CoFeF6 in R-3, #148
functional: ML-r2SCAN+U
highest longitudinal-optic mode frequency at the Brillouin zone centre: 649 cm⁻¹

Ag6EuF12 in R-3, #148
functional: ML-r2SCAN
vibrational Helmholtz energy A_vib at 100 K: 26.4 meV/atom

CrSe5 in P2/m, #10
functional: ML-r2SCAN+rVV10
energy gain of the FM state over the most stable alternative spin configuration: -9 meV per magnetic atom

TiNiPdIn in F-43m, #216
functional: ML-r2SCAN
wavelength at the reflectance minimum: 559 nm

Cs2Li2SnO4 in C2/m, #12
functional: ML-r2SCAN + spin-orbit coupling
conduction-band spin-splitting constant α: 0.0000 eV Å

C6H6CuN2O4 in C2/c, #15
functional: ML-r2SCAN+rVV10
m*_DOS (electrons): 15.6 m_e

Mo4Co in I4/m, #87
functional: ML-r2SCAN
volume dependence of the magnetic moment, ∂ln m/∂ln V: 2.23

Ba2SrZn9 in R-3m
functional: ML-r2SCAN
Poisson's ratio (μ): 0.354

CdHBr in P4/nmm
functional: ML-r2SCAN+rVV10
predicted bandgap volume deformation potential α_V: 1.07 eV

TlIn3Br4 in Cmmm, #65
functional: ML-r2SCAN+rVV10 shifted to the HSE06 gap
n at 589 nm: 2.66

Zr4Al11Ge in Pmmm
functional: ML-r2SCAN
interband ε_2 at 5 eV: 13.1

AgGaS2 in I-42d, #122, Co_Ga
functional: ML-HSE06
remark: further charges may be stable
charge-state transition level (-1/0) under the CBM: 1.80 eV